# Output of a DFT surrogate for real and hypothetical materials

O6N16 (P63/m, hexagonal); ML-DD-r²SCANH; excess of the least direct gap over the band gap by DD-r2SCANH: 0.028 eV
ordered Sc0.4Ga0.6N (C2/c, monoclinic); ML-DD-r²SCANH; excess of the least direct gap over the band gap by DD-r2SCANH: 0.054 eV
K8NaRb7Bi8Cl40 (C2, monoclinic); ML-DD-r²SCANH with spin-orbit coupling; excess of the least direct gap over the band gap by DD-r2SCANH: 0.014 eV
Cd3BeTe4 (P-43m); ML-DD-r²SCANH with spin-orbit coupling; excess of the least direct gap over the band gap by DD-r2SCANH: 0.000 eV
C12H25NO13 (P1, triclinic); ML-DD-r²SCANH with spin-orbit coupling; excess of the least direct gap over the band gap by DD-r2SCANH: 0.036 eV
LuCu3Cl6 (C2/m, monoclinic); ML-DD-r²SCANH with spin-orbit coupling; excess of the least direct gap over the band gap by DD-r2SCANH: 0.018 eV
BaLu2O4 (Cmcm, orthorhombic); ML-DD-r²SCANH with spin-orbit coupling; excess of the least direct gap over the band gap by DD-r2SCANH: 0.043 eV
Ti3WN6 (Cmc21, orthorhombic); ML-DD-r²SCANH with spin-orbit coupling; excess of the least direct gap over the band gap by DD-r2SCANH: 0.231 eV
Ba2RaZn6O9 (I4/mmm); ML-DD-r²SCANH with spin-orbit coupling; excess of the least direct gap over the band gap by DD-r2SCANH: 0.152 eV
CsAg2NbSeS3 (Ama2, orthorhombic); ML-DD-r²SCANH with spin-orbit coupling; excess of the least direct gap over the band gap by DD-r2SCANH: 0.202 eV
Rb2CaO2 (P-1); ML-DD-r²SCANH with spin-orbit coupling; excess of the least direct gap over the band gap by DD-r2SCANH: 0.048 eV
KLa2PTe2 (P-3m1); ML-DD-r²SCANH with spin-orbit coupling; excess of the least direct gap over the band gap by DD-r2SCANH: 0.412 eV
GaPSe3 (Pnma, orthorhombic); ML-DD-r²SCANH with spin-orbit coupling; excess of the least direct gap over the band gap by DD-r2SCANH: 0.056 eV
germanium monosulfide (P213, cubic); ML-DD-r²SCANH with spin-orbit coupling; excess of the least direct gap over the band gap by DD-r2SCANH: 0.076 eV
Th7ZrN8H8 (F-43m, cubic); ML-DD-r²SCANH with spin-orbit coupling; excess of the least direct gap over the band gap by DD-r2SCANH: 0.134 eV
Sc2ZrO5 (Amm2, orthorhombic); ML-DD-r²SCANH; excess of the least direct gap over the band gap by DD-r2SCANH: 0.047 eV